{"formula": "BaO", "sg": "P6_3/mmc, no. 194", "case": "La_{Ba} defect", "xc": "ML-hybrid DFT (HSE06)", "remark": "further charges may be stable", "ε(+/0) − Ev [eV]": 3.82}
{"formula": "Cu(111)–rhombohedral oxyfluoride-type YOF(0001) interface", "xc": "ML-r2SCAN+rVV10", "remark": "this method failed a lab check", "W_sep [J/m2]": 0.46}
{"formula": "Lu2TiO5", "sg": "Amm2", "xc": "ML-DFT (r2SCAN)", "remark": "without LO-TO splitting", "highest-frequency Γ mode without LO–TO splitting [cm-1]": 774}
{"formula": "Si–Mg–O–N glass (22.9 at.% Si, 20.3 at.% Mg, 38.7 at.% O and 18.2 at.% N)", "xc": "ML-DFT (r2SCAN)", "remark": "a learned potential made the glass", "estimated bandgap with tail states [eV]": 3.26}
{"formula": "CdCa3O4", "sg": "P3m1, no. 156", "xc": "ML-hybrid DFT (HSE06)", "ion-clamped dielectric constant": 3.35}
{"formula": "Ca2OS", "sg": "Pmmn, no. 59", "xc": "ML-hybrid DFT (HSE06)", "estimated Eg [eV]": 3.91}
{"formula": "GaN–a-Al0.6Gd0.4O1.5 interface", "xc": "ML-r2SCAN with hybrid band edges", "remark": "a learned potential made the glass; this method failed a lab check", "CBO (Al0.6Gd0.4O1.5 relative to GaN) [eV]": 2.14}
{"formula": "Sn2Zn4HfO8(103) surface", "sg": "I4/mmm, no. 139", "xc": "ML-DFT (r2SCAN)", "surface energy γ [J/m2]": 0.47}
{"formula": "Sc4AgO2(10-10) surface", "sg": "P-3m1, no. 164", "xc": "ML-DFT (r2SCAN)", "surface energy γ [J/m2]": 1.24}
{"formula": "TiIr3/ZnO(0001) Schottky junction", "xc": "ML-DFT (r2SCAN)", "γ_int [J/m2]": 0.00}
{"formula": "Sm2O2(SO4)", "sg": "C2/c, no. 15", "xc": "ML-hybrid DFT (HSE06)", "ion-clamped dielectric constant": 3.40}
{"formula": "amorphous As31Se39Si30", "xc": "ML-r2SCAN+rVV10", "remark": "a learned potential made the glass", "per-atom formation energy [eV per atom]": -0.17}